A fitted model's guesses for materials that may not exist (not simulated directly)

When Ni on Y's site in BaLuYTiO6 [Pc] is calculated with ML-r²SCAN with HSE06 band edges (remark: further charges may be stable), the transition level above valence band (0/-1) is 1.32 eV.